## (0 0 1) C2 Eu1 Ti1 surface (No. 141)
ML-r²SCAN results
E_vac − EF: 2.58 eV

## CuAlO2 (01−12) with an Os (0001) overlayer
ML-r2SCAN+rVV10 with HSE06 band edges results
n-type barrier height: 1.95 eV